Surrogate-model predictions

A C–Cr defect pair (C_Mo–Cr_i) in 2H-molybdenum disulfide [P63/mmc] was studied in ML-HSE06, where its binding energy (positive if they attract) (Fermi level at the conduction band's bottom) equals 1.97 eV.
A Ba–Be defect pair (BaGa–BeGa) in gallium nitride (GaN) was studied in ML-predicted HSE06, where its binding energy (positive if they attract) (Ba_Ga(0) + Be_Ga(-1) → Ba_Ga–Be_Ga(-1)) equals 0.98 eV.
Within surrogate HSE06, a B–P defect pair (BGa–PGa) in IGZO (InGaZnO4) [P2/m] (ordered alloy) is found to have a binding energy (positive if they attract) (B_Ga(0) + P_Ga(0) → B_Ga–P_Ga(0)) of 0.35 eV.
An In–Mo defect pair (InHf–MoHf) in m-hafnium oxide was studied in surrogate HSE06, where its binding energy (positive if they attract) (In_Hf(-1) + Mo_Hf(+2) → In_Hf–Mo_Hf(+1)) equals 0.58 eV.
Within surrogate r2SCAN, the Ta–vacancy pair moving on the Si sublattice in 4H-silicon carbide (charge state +2) is found to have a migration barrier of 4.68 eV.
A Cl–Zn defect pair (ClO–ZnLa) in hexagonal lanthanum oxide was studied in ML-predicted HSE06 (remark: shallow levels aren't counted), where its transition level above valence band (0/-2) equals 4.76 eV.
Within ML-estimated HSE06, Si hopping between interstitial positions in rhombohedral lithium tantalate (charge state 0) is found to have a migration barrier of 0.98 eV.
Fe on Ga's site next to Ni on Ga's site in β-Ga2O3 [C2/m] was studied in ML-HSE06 (remark: shallow levels aren't counted), where its transition level above valence band (+2/+1) equals 0.34 eV.
Within ML-estimated HSE06, a Ti–B defect pair (Ti_B–B_i) in c-boron arsenide is found to have a binding energy (positive if they attract) (Ti_B(0) + B_i(0) → Ti_B–B_i(0)) of 1.27 eV.
Sb migration by the interstitial mechanism in ZrSiO4 [I41/amd] (zircon-type, charge +3) was studied in ML-HSE06, where its migration barrier equals 1.45 eV.
Within surrogate HSE06, a Cd–N defect pair (Cd_B–N_i) in hexagonal boron nitride (remark: shallow levels aren't counted) is found to have a transition level above valence band (+2/+1) of 0.12 eV.
A Ta–Be defect pair (Ta_Al–Be_i) in aluminum nitride (AlN) was studied in ML-HSE06 (remark: shallow levels aren't counted), where its transition level above valence band (+2/+1) equals 3.42 eV.
Within surrogate r2SCAN, As hopping between interstitial positions in zinc selenide (ZnSe) (charge state +1) is found to have a migration barrier of 0.57 eV.
A Zn–Mn defect pair (Zn_In–Mn_i) in cubic indium oxide was studied in ML-predicted HSE06, where its binding energy (positive if they attract) (between neutral defects) equals 2.76 eV.
Cu on Hf's site next to interstitial H in HfZrO4 [Pc] (an ordered alloy) was studied in ML-estimated HSE06 (remark: shallow levels aren't counted), where its transition level above valence band (+1/0) equals 0.68 eV.
A S–F defect pair (S_P–F_i) in indium phosphide (InP) was studied in ML-predicted HSE06, where its binding energy (positive if they attract) (between neutral defects) equals 1.6 eV.
A Te–Cr defect pair (Te_O–Cr_i) in magnesium oxide (MgO) was studied in estimated HSE06, where its binding energy (positive if they attract) (Fermi level at mid-gap) equals 0.43 eV.
Within estimated HSE06, a Sn–vacancy defect pair (SnAl–VAl) in alpha-alumina [R-3c] (remark: shallow levels aren't counted) is found to have a transition level above valence band (+2/+1) of 0.56 eV.
Within surrogate HSE06, an Y–Fe defect pair (Y_Ga–Fe_i) in gallium antimonide (GaSb) (remark: shallow levels aren't counted) is found to have a transition level above valence band (+1/0) of 0.26 eV.
An As–Be defect pair (As_C–Be_i) in diamond (carbon) was studied in ML-HSE06, where its binding energy (positive if they attract) (As_C(+1) + Be_i(+1) → As_C–Be_i(+2)) equals -1.21 eV.
Within surrogate HSE06, a W–Be defect pair (W_Zr–Be_i) in monoclinic zirconia is found to have a binding energy (positive if they attract) (W_Zr(+1) + Be_i(+2) → W_Zr–Be_i(+3)) of -0.13 eV.
Within surrogate HSE06, Ga on Zn's site next to Hf on Zn's site in wurtzite ZnO [P63mc] is found to have a binding energy (positive if they attract) (Fermi level at the conduction band's bottom) of -0.87 eV.
A N–Nb defect pair (NO–NbSi) in α-quartz silica [P3221] was studied in ML-HSE06 (remark: shallow levels aren't counted), where its transition level below conduction band (0/-1) equals 1.34 eV.
Within ML-predicted HSE06, the Te–vacancy pair moving on the O sublattice in bixbyite scandium oxide (charge state 0) is found to have a migration barrier of 3.46 eV.
Within ML-predicted r2SCAN, Pd hopping between interstitial positions in gallium arsenide (GaAs) (charge state +2) is found to have a migration barrier of 0.59 eV.
Within ML-HSE06, a C–Na defect pair (C_i–Na_i) in silicon (Si) (remark: shallow levels aren't counted) is found to have a transition level above valence band (0/-1) of 1.09 eV.
Within ML-predicted r2SCAN, the Br–vacancy pair moving on the F sublattice in orthorhombic yttrium fluoride (charge state +1) is found to have a migration barrier of 1.24 eV.
Cr hopping between interstitial positions in cadmium telluride (CdTe) (charge state +1) was studied in estimated HSE06, where its migration barrier equals 0.48 eV.
Be on Ca's site next to Br on F's site in CaF2 [Fm-3m] was studied in estimated HSE06, where its binding energy (positive if they attract) (Be_Ca(-2) + Br_F(0) → Be_Ca–Br_F(-2)) equals 1.59 eV.
The As–vacancy pair moving on the Te sublattice in zinc telluride (ZnTe) (charge state +1) was studied in surrogate r2SCAN, where its migration barrier equals 1.59 eV.
A Be–N defect pair (BeSn–NO) in rutile tin dioxide [P42/mnm] was studied in estimated HSE06, where its binding energy (positive if they attract) (Be_Sn(0) + N_O(0) → Be_Sn–N_O(0)) equals 1.75 eV.
Within surrogate HSE06, a Ta–vacancy defect pair (TaGa–VGa) in gallium phosphide (GaP) is found to have a binding energy (positive if they attract) (Ta_Ga(+1) + v_Ga(-2) → Ta_Ga–v_Ga(-1)) of 1.83 eV.